Estimates, from a fitted model

# ML-estimated melting temperature [kelvin]; ML-estimated room-temperature thermal conductivity [W/(m K)]; ML-estimated Debye temperature [K]
K2RbMgTlCl6: 784, 0.55, 190
TaRh: 2579, 41.3, 310
Ge3Zn5: 716, 18.7, 310
CoAs2.628S0.292: 1325, 9.8, 430
Ca6Al5Sb9: 1347, 2.32, 250
LiAlBr4: 498, 0.83, 150
BiSb: 687, 10.5, 150
Er4Se3Br6: 1338, 1.60, 160
SiBi3: 569, 9.0, 120
Pt0.8245H0.1455Te2: 1212, 4.22, 200
La5Pb2: 1530, 3.13, 160
GaTe3I15: 489, 0.428, 100
Ti1.91Mn1.09: 1591, 15.2, 440
NaAu: 919, 61, 180
Ca9Tb26W8: 1256, 2.47, 170
Hf3Si: 2324, 5.6, 270
PtI2: 798, 2.54, 120
InAs4Pb6F27: 695, 0.62, 210
CBr2: 336, 2.75, 130
P2Au: 1115, 2.69, 280
Al0.94Ga0.06As: 1772, 28.1, 380
La2C1.473Si1.473: 1755, 3.10, 350
Tl3SbSe3: 624, 0.318, 110
Ag2Sn(SbSe3)2: 820, 0.364, 170